Predictions of a model fitted to DFT for real and hypothetical materials (not calculations):

Zn2BeO3 (Imm2, no. 44) by ML-r2SCAN+rVV10 => Tr(κ_L)/3 of the isotopically pure material at 300 K (BTE, r2SCAN functional) 26 W m-1 K-1
Zn23Cu23O24 (C2/m, no. 12) by ML-r2SCAN meta-GGA => predicted energy band gap 0.0 eV